1. amorphous Te0.62Se0.38: ML-r2SCAN+D3 (remark: a learned potential made the glass) formation energy 0.08 eV/atom
2. Pt(111) (Fm-3m) contact on CaSO4(001) (Cmcm): ML-r2SCAN+rVV10 with HSE06 band edges (remark: this method failed a lab check) electron barrier 4.77 eV
3. KSrCl2Br in Pnma: ML-r2SCAN estimated band gap 5.59 eV
4. Ga4Sb3As in I-42m, Co_i center: an ML model of the study of a defect (r2SCAN+rVV10, against HSE06's band edges) (remark: further charges may be stable) defect's formation energy in mid-gap, under the growth that favours it 2.20 eV
5. BaMnSbF in P4/nmm, V_F center, in the growth that favours it most: ML-r2SCAN with HSE06 band edges (remark: further charges may be stable) formation energy with Fermi level in mid gap 0.56 eV
6. amorphous Ni0.08Si0.5O0.08H0.34 (2.322 g/cc): ML-r2SCAN (remark: a learned potential made the glass) static dielectric constant 12.7
7. LiBr(100) (Fm-3m)/BaSiF6(10-10) (R-3m) heterointerface: ML-r2SCAN+rVV10 with HSE06 band edges valence offset (film less substrate) 3.83 eV
8. CuZn(110) on SrF2(110) (fluorite structure): ML-r2SCAN+rVV10 with HSE06 band edges electron barrier 3.88 eV
9. Zn2GeSiAs4 in P1, H_i center, in the growth that favours it most: ML-r2SCAN with HSE06 band edges (remark: further charges may be stable) formation energy with Fermi level in mid gap 1.78 eV
10. Pt3Pb/Si(110) contact, with Ir segregated at the interface: ML-r2SCAN interface energy -1.89 J/m²
11. YAg3PdO4 in Cmce: ML-r2SCAN hole mass 1.47 m_e
12. IrSi/Ge(111) contact: ML-r2SCAN interface energy 0.99 J/m²
13. TaIr3/InAlAs2(001) contact: ML-r2SCAN interface energy 1.30 J/m²
14. TlMgB5O10 in P21/c: ML-r2SCAN shear modulus 69 GPa
15. FeGeS2 in C222, (111) facet: ML-r2SCAN+rVV10 surface energy 0.52 J/m²
16. CdScIO6 in P-31c: ML-r2SCAN electron effective mass 0.46 electron masses
17. amorphous silicon zirconium oxynitride (Zr/(Si+Zr) = 0.27, N/(N+O) = 0.75): ML-r2SCAN+rVV10 (remark: a learned potential made the glass) Young's modulus 179 GPa
18. 1L MoSSe (Se side down) supported on Mo(111): ML-r2SCAN+rVV10 with HSE06 band edges (remark: this method failed a lab check) electron barrier 0.78 eV
19. Zn12Ni31RuRh3 in P3m1: ML-r2SCAN shear modulus 82 GPa
20. amorphous Hf64Si29Ta7 oxide: ML-r2SCAN+rVV10 (remark: a learned potential made the glass) Young's modulus 112 GPa
21. Ga2SiTe in I-42d: ML-r2SCAN and r2SCAN+rVV10 static dielectric constant 14.7
22. AlTlSiS2O2 in P21/c: ML-r2SCAN+rVV10 electron effective mass 0.83 electron masses
23. Hg0.0625Cd0.0625Mg0.875S/GaP on GaP(001): ML-HSE06 + spin-orbit coupling (remark: this method failed a lab check) hole barrier from the first layer into the second -1.58 eV
24. CaSc2O4(100) (Pnma)/SnS(100) (Pnma) heterointerface: ML-r2SCAN+rVV10 with HSE06 band edges valence offset (film less substrate) -2.12 eV